# Output of a DFT surrogate for known or invented materials

Within ML-DFT (r2SCAN), Ag1 Au1 Co1 Pd1 in Pmmm, no. 47 is found to have a bulk modulus of 150 GPa.